Every entry in this file is a machine-learned estimate of what the listed functional would return, not a calculated or measured result. Some random noise has been added.

Checked the surrogate r2SCAN dopant segregation energy for substitutional B at the interface that Si(110) forms with TaNi2Ga (remark: an idealized interface) and got -0.60 eV.
Result for the amorphous B0.9Hf0.1O1.55/Si(001) interface with an interstitial Nb atom (remark: an idealized interface; a learned potential made the glass), surrogate r2SCAN level, segregation energy (dopant energy at the best interface site minus that inside the semiconductor): 0.0 eV.
For a single C interstitial at the boundary between Si(111) and a film of PdGe (MnP type) (remark: an idealized interface), the dopant segregation energy expected from surrogate r2SCAN is about -1.8 eV.
For reference, the surrogate r2SCAN segregation energy (negative when the best interface site is more stable than a site inside the semiconductor) for interstitial Ta at the interface of amorphous SiO2 on Si(001) (remark: an idealized interface; a learned potential made the glass) is 0.1 eV.
The segregation energy (minimum dopant energy over interface sites minus its energy within the semiconductor) for Sn on a host lattice site where V meets SiGe(001) (remark: an idealized interface), according to surrogate r2SCAN, is about -0.1 eV.
For a system consisting of the Mo3Si (A15)/Si(110) heterointerface hosting a single Fe interstitial (remark: an idealized interface), the surrogate r2SCAN segregation energy per dopant atom is -3.2 eV.
For the TiNi2Ga (relaxed from COD 1522461)/Si(111) heterointerface hosting a substitutional P atom (remark: an idealized interface), the energy of segregation (dopant at the optimal interface site minus dopant in the semiconductor) expected from surrogate r2SCAN is -0.17 eV.
The surrogate r2SCAN prediction for the interfacial segregation energy of Al at a site normally held by Si sitting between the ScNi film and the Si(001) surface (remark: an idealized interface) is -1.04 eV.
Using surrogate r2SCAN, we find that the interfacial segregation energy for the Ag interstitial at the Pd3Sn/SiGe(001) interface (remark: an idealized interface) is -1.7 eV.
System: a single Sn atom replacing Ge sitting between the ZrRh3 (relaxed from COD 1539035) film and the Ge(110) surface (remark: an idealized interface); functional: surrogate r2SCAN; interfacial dopant segregation energy: about -0.1 eV.
For Ga on the Si sublattice placed at the Ir (fcc)-on-Si(001) interface (remark: an idealized interface), the segregation energy (best interface site versus semiconductor bulk, negative values favour pile-up) at the surrogate r2SCAN level of theory is -1.0 eV.
For the Ta interstitial at an interface site in the NiZn/Si(001) stack (remark: an idealized interface), the segregation energy (energy change on moving the dopant from inside the semiconductor to its most stable interface site) at the surrogate r2SCAN level of theory is about -1.9 eV.
